formula, symmetry, theory, remark, result
Ta(100)/SrSe(100), -, ML-r²SCAN+rVV10 with HSE06 band edges, this method failed a lab check, n-type SBH 0.18 eV
C7H4AgBrO3, "C2/m, No. 12", ML-r²SCAN+rVV10, -, predicted band gap 2.30 eV
"HgMgS (6.25% Hg)–AlGaAs (68.75% Al) heterointerface, coherently strained to (001)-oriented GaAs", -, ML-HSE06 + spin-orbit coupling, this method failed a lab check, VBO (Hg0.0625Mg0.9375S − Al0.6875Ga0.3125As) -2.01 eV
RhAs–InAlP2(001) interface, -, ML-r2SCAN, -, interface energy per unit area 0.66 J m⁻²